Crystal  Symmetry  Functional  Electronic permittivity
Al2F21GaV3  Pbca, No. 61  ML-HSE06 hybrid DFT  2.31
PdMgS3  C2/m  ML-r²SCAN and r²SCAN+rVV10  11.4
AgCoS2  R-3m, No. 166  ML-HSE06 hybrid DFT  9.7
Lu2O4Sr  Fd-3m, No. 227  ML-HSE06 hybrid DFT  3.41